Estimates, from a fitted model

# ML-estimated elastic constant C12 [GPa]; ML-estimated volume per atom [Å³ per atom]; ML-estimated thermal conductivity k [W m⁻¹ K⁻¹]
Mo5SiP2: 176 14.1 15.5
PdAlCr2: 99 13.9 14.7
Be4Fe2Ge2O11: 110 9.8 8.3
Rh0.01Ir0.99: 250 14.1 148
MoC: 225 10.3 130
cubic LuTaSe4 (Fm-3m): 20.2 24 1.47
cubic KCsCl2 (Fm-3m): 7.5 35 1.51
hexagonal CoTe (P63/mmc): 70 17.7 15.3
HoNi2B2Pt: 136 12.1 19.9
LaAg3P3Pd15: 132 15.6 26.7
Zr5S4: 71 19.5 11.4
Zr0.6Hf0.4: 72 23 20.8
Sc2H6Pb3S9: 26.1 18.9 0.93
ScH: 52 12.6 33.6
Rb3Tb2Br9: 9.4 35 0.56
Ti3V6Zn2O23: 94 12.8 2.34
Cs2AgInF6: 35.0 18.6 1.03
Ca3Ni3Pt: 52 19.5 33.8
KHoCl1.6F2.4: 26.1 19.7 1.99
Nb0.98Ta0.02: 131 18.1 46.3
MnCuO3: 106 9.9 4.83
MoSiV: 151 13.7 12.9
tetragonal Nb0.95V0.05P0.95 (I41md): 141 15.7 16.2
MgZr3Cl14: 10.8 27 1.14